A fitted model's guesses (not simulated directly).

Calculations on the (11-20) facet of Fe12 O24 Se2 Sr7 Zn1 [R3m, #160] with ML-r²SCAN yield an ionization energy of 3.95 eV. Calculations on the (010) facet of Cd1 Cs1 La1 Se3 [Cmcm, #63] with ML-r²SCAN yield an ionization energy of 3.58 eV. Calculations on the (001) facet of Mo1 N1 O7 Se1 [P-1, #2] with ML-r²SCAN+rVV10 yield an ionization energy of 8.17 eV. With ML-r²SCAN, we obtain for the (110) facet of Al4 C4 Si1 [Pbam, #55] an ionization energy of 4.18 eV.